# ML estimates for known or invented materials

ML-r²SCAN with HSE06 band edges run on ordered Mg0.2Cd0.8S in P3m1, no. 156, Cd self-interstitial (Cd_i), at the defect's most favorable μ limit (remark: further charges may be stable) finished: defect formation energy at mid-gap = 1.03 eV
ML-r²SCAN+rVV10 with HSE06 band edges run on LuOH·3H2O in P21/c, no. 14, Lu vacancy (VLu), at the defect's most favorable μ limit (remark: further charges may be stable) finished: defect formation energy at mid-gap = 2.17 eV
ML-r²SCAN with HSE06 band edges run on majindeite (Mg2Mo3O8), Li dopant on a Mg site (LiMg), at the defect's most favorable μ limit (remark: further charges may be stable) finished: defect formation energy at mid-gap = 0.55 eV
ML-r²SCAN with HSE06 band edges run on Hg2Ge2AsP3 in C2, interstitial H, in the growth that favours it most (remark: further charges may be stable) finished: defect formation energy at mid-gap = 1.02 eV
ML-r²SCAN+rVV10 with HSE06 band edges run on ordered MgTe0.25Se0.75 in I-42m, no. 121, Mg vacancy (VMg), at the defect's most favorable μ limit (remark: further charges may be stable) finished: defect formation energy at mid-gap = 2.12 eV
ML-r²SCAN with HSE06 band edges run on TiSnO4 in Cm, Ge on Ti's site, in the growth that favours it most (remark: further charges may be stable) finished: defect formation energy at mid-gap = 0.22 eV
an ML model of the study of a defect (r²SCAN, against HSE06's band edges) run on Ba3Nb2In2As2O16 in P213, no. 198, O vacancy (VO) (remark: further charges may be stable) finished: ΔH_f of the defect at E_F = E_VBM + E_g/2 in its most favorable growth limit = 0.83 eV
an ML model of the study of a defect (r²SCAN, against HSE06's band edges, with one trapped carrier's self-interaction removed) run on Y6UO12 in R-3, no. 148, Zr dopant on an Y site (ZrY) (remark: further charges may be stable) finished: ΔH_f of the defect at E_F = E_VBM + E_g/2 in its most favorable growth limit = -0.80 eV